amorphous Ge7Te29Se56S8
functional: ML-DFT-r2SCAN
remark: a learned potential made the glass
static dielectric constant: 16

titanium niobium telluride TiNbTe4 (space group Cmcm)
functional: ML-DFT-r2SCAN
incompressibility: 29 GPa

Pnma MoO3(100) on Pnma Ca2Ge(001)
functional: ML-r2SCAN+rVV10 with HSE06 band edges
valence band lineup (MoO3 measured from Ca2Ge): -3.0 eV

cubic CeO2(111) on top of rhombohedral KPrS2(10-14)
functional: ML-r2SCAN+rVV10
remark: this method failed a lab check
ideal work of separation (W_sep): 0.8 J m-2

Al0.9375Ga0.0625As0.3125P0.25Sb0.4375/Hg0.3125Zn0.6875S0.5625Se0.4375 heterojunction on a (001) Si0.25Ge0.75 substrate
functional: ML-HSE06 + spin-orbit coupling
remark: this method failed a lab check
conduction band lineup (Hg0.3125Zn0.6875S0.5625Se0.4375 measured from Al0.9375Ga0.0625As0.3125P0.25Sb0.4375): -0.6 eV

melt-quenched amorphous silicon aluminum oxynitride (Al/(Si+Al) = 0.35, N/(N+O) = 0.36)
functional: ML-DFT-HSE06
remark: a learned potential made the glass
estimated band gap (tail states included): 4.6 eV

Sr0.5Ba0.5HfO3/SrZrO3 heterojunction on a (001) SrZrO3 substrate
functional: an ML model of a dielectric-dependent hybrid + spin-orbit coupling
remark: this method failed a lab check
valence band lineup (Ba0.5Sr0.5HfO3 measured from SrZrO3): 0.1 eV

KCdSb (space group P4/nmm), Al on Cd's site
functional: ML-r2SCAN+rVV10 with HSE06 band edges
remark: further charges may be stable
(-/0) defect level above the top of the valence band: 0.6 eV

YbBi2O4Cl (space group P4/mmm), at 300 K
functional: ML-DFT-r2SCAN
κ_lat without phonon-isotope scattering: 7 W/(m K)

intermetallic ScTaPt2 (space group Cmmm)
functional: ML-DFT-r2SCAN
estimated band-gap energy: 0.0 eV

BiOCl monolayer in contact with Mg(0001)
functional: ML-r2SCAN+rVV10
ideal work of separation (unrelaxed): 0.3 J m-2

MoSi2N4 monolayer in contact with TaC(100)
functional: ML-r2SCAN+rVV10
ideal work of separation (unrelaxed): 0.5 J m-2

neodymium protactinium carbide NdPaC2 (space group R-3m), (10-17) face
functional: ML-RPBE
RPBE ΔE_ads(*N): -1.4 eV

V(110) on SrMoO4(001) (scheelite structure)
functional: ML-r2SCAN+rVV10 with HSE06 band edges
Φ_Bn: 0.7 eV

orthorhombic InGaN2(110) [wurtzite (10-10)] with a cubic HfN(100) overlayer
functional: ML-r2SCAN+rVV10 with HSE06 band edges
remark: this method failed a lab check
Φ_Bn: -0.3 eV

Na3K3N2O8 (space group P-1)
functional: ML-HSEsol
high-frequency dielectric constant: 2.2